compound; space group; method; remark; result
ordered Ba0.25Sr0.75F2; Pm-3m, #221; ML-r2SCAN; -; estimated band gap Eg 7.30 eV
Cd2TeS; I-42d; ML-GW (G0W0 from r2SCAN); -; estimated band gap Eg 1.87 eV
Sr3P6O6N8; P-3, #147; ML-r2SCAN; -; static k value 12.0
AcSr2Nb2O8; R-3m, #166; ML-G0W0 with spin-orbit coupling; -; estimated band gap Eg 1.38 eV
amorphous aluminum hafnium strontium yttrium oxide (Hf/(Al+Hf+Sr+Y) = 0.26, Sr/(Al+Hf+Sr+Y) = 0.06, Y/(Al+Hf+Sr+Y) = 0.03); -; ML-r2SCAN; a learned potential made the glass; static dielectric constant 11.8
TiV2O7; P21; ML-r2SCAN+U and HSE06; -; static k value 30.0
Ca5Zn2In; I4/mcm, #140; ML-r2SCAN; -; plasma energy 2.65 eV
Pt3P4; P-1, #2; ML-r2SCAN+rVV10; -; elastic shear modulus 96 GPa
amorphous Si87Fe8P5 oxynitride with 60% N; -; ML-r2SCAN+rVV10; a learned potential made the glass; formation energy -1.66 eV atom⁻¹
BaTi; Amm2, #38; ML-r2SCAN; -; plasma energy 1.73 eV
cubic C(111) on GeS(100); -; ML-r2SCAN+rVV10 with HSE06 band edges; -; VBO (film − the substrate) -0.41 eV
Mg3Zn4Ag2Au3; P63mc, #186; ML-r2SCAN; -; elastic shear modulus 31.1 GPa
Ni16V15PO48; R3, #146; ML-r2SCAN+U; -; estimated band gap Eg 0.84 eV
amorphous aluminum silicon lanthanum oxide (Si/(Al+Si+La) = 0.33, La/(Al+Si+La) = 0.31); -; an ML model of a learned potential; -; volumetric mass density 3.93 g/cm3
rhombohedral GeTe(11-20)/GdGaO3(100) interface; -; ML-r2SCAN+rVV10; this method failed a lab check; W_sep 0.74 J m-2
BaMgF4(010) on RbHoS2(11-20); -; ML-r2SCAN+rVV10 with HSE06 band edges; 4f levels left out; VBO (film − the substrate) -5.08 eV